Approximate values: calculated results with some random noise added.

Approximate r2SCAN+rVV10 with HSE06 band edges | a PtSeTe/MoTeS van der Waals heterostructure (remark: unreliable, as it has next to no gap) | band offset CBM(PtSeTe) − CBM(MoTeS) | 1.13 eV
For reference, the approximate r2SCAN activation barrier for 3D migration (upper bound) for Cl_i diffusion in germanium dioxide (P3_121, α-quartz, 1+ charge state) is about 1.5 eV.
In this work, the charge-state transition level (3−/2−) referenced to the VBM for the (O_i + W_Hf) complex in monoclinic hafnium oxide (remark: W_Hf–O_i(-2) is lower with its parts further apart; the host may rearrange around W_Hf–O_i(-3)) at the approximate r2SCAN level is 4.07 eV.
At the approximate HSE06 level, the charge-state transition level (−/0) under the CBM for the (Cl_i + C_Si) complex in silicon-I (remark: the host may rearrange around C_Si–Cl_i(0)) is about -0.3 eV.
Density functional theory with approximate dielectric-dependent hybrid+SOC puts the band offset CBM(β-Al0.75In0.5Ga0.75O3) − CBM(β-Ga2O3) for β-Ga2O3/β-Al0.75In0.5Ga0.75O3 grown on β-Ga2O3(001) at 0.10 eV.
For CeO2(110) (Fm-3m) on a ZnGeAs2(110) (I-42d) substrate, the band offset CBM(CeO2) − CBM(ZnGeAs2) expected from approximate r2SCAN+rVV10 with HSE06 band edges is about -0.7 eV.
Density functional theory with approximate PBE0 puts the binding energy of the complex for Ti_Al^{×} + Zr_Al^{×} -> (Ti_Al–Zr_Al)^{×} (> 0 is attractive) for Ti on Al's site next to Zr on Al's site in wurtzite AlN (P63mc) at 1.2 eV.
For the Rh host with Ge solute at T = 850 K, the approximate r2SCAN E_seg,min is -0.85 eV.
Next is C on O's site next to interstitial F in monoclinic HfO2 (P21/c) (remark: the host may rearrange around C_O–F_i(-1); C_O–F_i can rearrange into a lower defect; F_i can rearrange into a lower defect), where approximate HSE06 puts the binding energy of the complex for C_O^{×} + F_i′ -> (C_O–F_i)′ (> 0 is attractive) at about 1.45 eV.
In approximate HSE06, the binding energy of the complex for neutral defects (> 0 is attractive) associated with P on Si's site next to interstitial H in 4H-SiC (P63mc) is 2.54 eV.
Checked the approximate r2SCAN lowest energy found relative to the nearest-neighbour configuration for defects 3.15 Å apart in charge state +2 for the (Ti_Si + S_C) complex in 4H-silicon carbide and got 0.5 eV.
